Estimated by a model fitted to DFT

We ran surrogate r2SCAN+rVV10 on P63/mmc Cd(0001) on Fd-3m HfMo2(100) and found that its work of separation W_sep is 2.83 J m-2.
We ran surrogate r2SCAN+rVV10 on cubic Pd (100) with a rhombohedral LiPb (11-20) overlayer and found that its work of separation W_sep is 2.92 J m-2.
When Fe(110) on CeO2(111) (fluorite structure) is calculated with surrogate r2SCAN+rVV10 (remark: this method failed a lab check: a work of adhesion's change between two substrates), the work of separation W_sep is 2.25 J m-2.
We ran surrogate r2SCAN+rVV10 on rhombohedral RbDyS2 (0001) with a cubic GeTe (100) overlayer and found that its work of separation W_sep is 0.24 J m-2.
We ran surrogate r2SCAN+rVV10 on cubic LiTl (111) with an orthorhombic Cu2SnTe3 (101) overlayer and found that its work of separation W_sep is 1.01 J m-2.
We ran surrogate r2SCAN+rVV10 on tetragonal Sr2Nb5O9 (001) with a tetragonal Ta2Se (001) overlayer and found that its work of separation W_sep is 0.82 J m-2.
When C (0001) (graphite type) with an Os (0001) overlayer is calculated with surrogate r2SCAN+rVV10 (remark: this method failed its lab check), the work of separation W_sep is 0.59 J m-2.
We ran surrogate r2SCAN+rVV10 on cubic BAs (111)A with a cubic Rh (111) overlayer (remark: this method failed a lab check: work of separation) and found that its work of separation W_sep is 3.84 J m-2.
When cubic RbGeI3 (110) with a cubic K3AuO (110) overlayer is calculated with surrogate r2SCAN+rVV10, the work of separation W_sep is 0.22 J m-2.
When anti-rutile-structured Ti2N (101) with a CuAu (101) overlayer is calculated with surrogate r2SCAN+rVV10 (remark: this method has passed no lab check, and failed one on pairs that react), the work of separation W_sep is 2.79 J m-2.
When cubic Co2MnGe (111) with a TaN (10-10) (P-6m2) overlayer is calculated with surrogate r2SCAN+rVV10, the work of separation W_sep is 2.93 J m-2.
When orthorhombic Cr3C (011) with a cubic TiIr3 (110) overlayer is calculated with surrogate r2SCAN+rVV10, the work of separation W_sep is 5.67 J m-2.
When orthorhombic Cu2SnTe3 (010) with a cubic AuZn (100) overlayer is calculated with surrogate r2SCAN+rVV10, the work of separation W_sep is 1.08 J m-2.
We ran surrogate r2SCAN+rVV10 on Fm-3m Rh2P(111) on P63/mmc Hf2S(10-10) and found that its work of separation W_sep is 2.54 J m-2.
We ran surrogate r2SCAN+rVV10 on FeB-structured HfSi (111) with a Tl (0001) overlayer (remark: this method has passed no lab check, and failed one on pairs that react) and found that its work of separation W_sep is 1.36 J m-2.
We ran surrogate r2SCAN+rVV10 on tetragonal CuGaTe2 (103) with a hexagonal Nb2AlC (0001) overlayer (remark: this method failed a lab check: work of separation) and found that its work of separation W_sep is 2.87 J m-2.
We ran surrogate r2SCAN+rVV10 on P42/mnm ZnF2(110) on Pnnm RuSb2(110) and found that its work of separation W_sep is 0.5 J m-2.
We ran surrogate r2SCAN+rVV10 on Ce(001) on Nb2O5(110) (B-type pentoxide structure) (remark: this method failed a lab check: a work of adhesion's change between two substrates) and found that its work of separation W_sep is 3.05 J m-2.
When R-3m LiPb(10-11) on Pm-3n V3Ge(100) is calculated with surrogate r2SCAN+rVV10, the work of separation W_sep is 2.1 J m-2.
We ran surrogate r2SCAN+rVV10 on cubic NbFeSb (100) with an orthorhombic PtGe (001) overlayer (remark: this method failed a lab check: work of separation) and found that its work of separation W_sep is 2.61 J m-2.
When Pbcn Mo2C(101) on Pm-3m CoGa(111) is calculated with surrogate r2SCAN+rVV10, the work of separation W_sep is 4.76 J m-2.
We ran surrogate r2SCAN+rVV10 on tetragonal Bi2MgO6 (110) with a cubic Co2FeAl (110) overlayer (remark: this method failed a lab check: work of separation) and found that its work of separation W_sep is 4.94 J m-2.
We ran surrogate r2SCAN+rVV10 on Cr(110) on Mo-ended Mo3Si(001) (A15 structure) (remark: this method has passed no lab check, and failed one on pairs that react) and found that its work of separation W_sep is 4.01 J m-2.
We ran surrogate r2SCAN+rVV10 on orthorhombic CaNb2O6 (100) with a cubic CuS2 (110) overlayer (remark: this method failed a lab check: work of separation) and found that its work of separation W_sep is 0.56 J m-2.